Machine-learning estimates, not calculations

- cubic TbHg(111) grown on loellingite FeAs$_2$(001): estimated r2SCAN+rVV10 (remark: this method failed a lab check: work of separation) W$_{sep}$ 2.86 J m⁻²
- C2/m Zn2V2O7(021) on Pm-3m Sr3BiN(100): estimated r2SCAN+rVV10 W$_{sep}$ 1.21 J m⁻²
- Hf-terminated orthorhombic perovskite-type SrHfO$_3$(010) with an Al(111) overlayer: estimated r2SCAN+rVV10 (remark: this method failed a lab check: a work of adhesion's change between two substrates) W$_{sep}$ 1.2 J m⁻²
- orthorhombic ScSi(010) grown on tetragonal Ag$_2$BaGeS$_4$(110): estimated r2SCAN+rVV10 (remark: this method failed a lab check: work of separation) W$_{sep}$ 1.39 J m⁻²
- CrB-type TaB(010) grown on chalcopyrite-type ZnSnSb$_2$(100): estimated r2SCAN+rVV10 (remark: this method failed a lab check: work of separation) W$_{sep}$ 2.9 J m⁻²
- tetragonal CuAu(001) grown on cubic AlSb(110): estimated r2SCAN+rVV10 (remark: this method failed a lab check: work of separation) W$_{sep}$ 1.97 J m⁻²
- orthorhombic Ca$_2$Ge(100) grown on trigonal SrMg$_2$Sb$_2$(10$\bar{1}$1): estimated r2SCAN+rVV10 W$_{sep}$ 0.94 J m⁻²
- Ca(001) on C-ended WC(0001) (tungsten carbide structure): estimated r2SCAN+rVV10 (remark: this method has passed no lab check, and failed one on pairs that react) W$_{sep}$ 3.63 J m⁻²
- hexagonal Sr(10$\bar{1}$0) grown on monoclinic ZrO$_2$(11$\bar{1}$): estimated r2SCAN+rVV10 (remark: this method failed a lab check: work of separation) W$_{sep}$ 1.11 J m⁻²
- cubic CdF$_2$(111) grown on trigonal SnS$_2$(0001): estimated r2SCAN+rVV10 W$_{sep}$ 0.33 J m⁻²
- rhombohedral As(0001) grown on spinel Ag$_2$MoO$_4$(110): estimated r2SCAN+rVV10 (remark: this method failed a lab check: work of separation) W$_{sep}$ 0.63 J m⁻²
- cubic ScSe(100) grown on orthorhombic InSbS$_3$(001): estimated r2SCAN+rVV10 (remark: this method failed a lab check: work of separation) W$_{sep}$ 0.7 J m⁻²
- orthorhombic BaAg$_2$(011) grown on tetragonal CsAgO(101): estimated r2SCAN+rVV10 (remark: this method failed a lab check: work of separation) W$_{sep}$ 0.73 J m⁻²
- Fm-3m Ac(111) on I-42d CaGeN2(110): estimated r2SCAN+rVV10 (remark: this method failed a lab check: work of separation) W$_{sep}$ 2.01 J m⁻²
- tetragonal Ta$_5$Si$_3$(110) grown on rhombohedral RhF$_3$(01$\bar{1}$2): estimated r2SCAN+rVV10 (remark: this method failed a lab check: work of separation) W$_{sep}$ 3.51 J m⁻²
- cubic ZrRu(111) grown on full-Heusler Co$_2$MnAl(100): estimated r2SCAN+rVV10 W$_{sep}$ 4.4 J m⁻²